All values below are estimates from a machine-learned model of what the named method would give, not calculations or measurements. Some random noise has been added.

For the chromium–oxygen complex (Cr_i–O_N) in BN (F-43m, No. 216), the surrogate HSE06 hybrid DFT binding energy E_b (neutral defects, energy released on pairing) is about 2.06 eV.
Property: binding energy Eb (isolated defects minus complex) for neutral defects; system: Bi on C's site next to interstitial S in 4H-SiC (P63mc); surrogate HSE06 hybrid DFT value: about 2.0 eV.
According to surrogate HSE06 hybrid DFT, the binding energy (positive if they attract) (between neutral defects) for substitutional Sc neighboring Zn in an interstitial position in cubic diamond (C) equals 6.9 eV.
For a defect pair of In-site Cd and a vanadium interstitial in IGZO (P2/m, ordered alloy structure), we find the surrogate HSE06 hybrid DFT pair binding energy (neutral defects, isolated defects minus complex) to be about 3.6 eV.
Here the E_bind (energy released on pairing) for neutral pair from neutral constituents for a nearest-neighbor La_Zr–S_i pair in baddeleyite (ZrO2) is given by surrogate HSE06 hybrid DFT as 1.2 eV.
Surrogate HSE06 hybrid DFT complex binding energy (positive means attraction) for neutral pair from neutral constituents for P on Y's site next to interstitial Pd in cubic Y2O3 (Ia-3): 3.04 eV.
As for As on W's site next to N on Se's site in 2H-WSe2 (P63/mmc), the binding energy Eb (neutral pair from neutral constituents, > 0 is attractive) with surrogate HSE06 hybrid DFT comes out at 0.34 eV.
Next is a complex of Te replacing As and W replacing In in CuAu-I ordered InGaAs₂ (P4̄m2, an ordered alloy), where surrogate HSE06 hybrid DFT puts the binding energy Eb (positive = bound) for neutral pair from neutral constituents at 0.0 eV.
